Estimates, from a fitted model

For each compound: ML-estimated polycrystalline Young's modulus [GPa]; ML-estimated highest phonon frequency [cm⁻¹]
S2N2O: 16.9, 1489
La2.61Ho0.39NbO7: 166, 822
NbGa2 (P6/mmm, hexagonal): 205, 284
Bi3Se2Ti: 50, 216
ErCoPt: 165, 244
MoTeV: 113, 286
Na2PdO2: 85, 536
PrNbO4: 131, 808
HfIrSb: 196, 188
AsB2Mo5: 333, 558
Ti0.54Mn0.152Nb0.228V0.08N: 370, 662
BaSnAs2O8: 83, 940
FeCoPt (Fm-3m, cubic): 178, 245
Ti0.8V0.2C: 471, 687
Sm2Er2Lu2Ti6O21: 249, 811
Ti4AlAs3 (P63/mmc, hexagonal): 184, 375